Estimates, from a fitted model

Slide 4: In2Si2S7 at a glance
ML-estimated elastic modulus: 55 GPa
Ni0.55Co1.45B has an ML-estimated modulus of elasticity that is 278 GPa.